Neural-network predictions for known or invented materials (not calculations).

Formula; Symmetry; Method; ΘD from the first moment of the phonon DOS [K]
Y4Ti3GeO14; R-3m; ML-r2SCAN meta-GGA; 687
SrMnFeO6; P312; ML-r2SCAN+U; 708
In9Sn2Pd6; P-3m1; ML-r2SCAN meta-GGA; 203
SnPdF6; R-3; ML-r2SCAN+U; 526
orthorhombic Zn(AlF4)2; P212121; ML-r2SCAN+U+rVV10; 692
olivine-type NaTbGeO4; -; ML-r2SCAN meta-GGA; 658
tetragonal Cu2CdGeTe4; I-42m; ML-r2SCAN+rVV10; 237
hexagonal Li2Nb3HgO7; P63mc; ML-r2SCAN meta-GGA; 699
trigonal Sr2CdS3; P-3m1; ML-r2SCAN+rVV10; 299
trigonal YGaIrO6; P-31c; ML-r2SCAN meta-GGA; 704
tetragonal Zn21Cu14Bi2Te3Se35; P4/mmm; ML-r2SCAN+rVV10; 273
SbB2O3F3; P21; ML-r2SCAN+rVV10; 996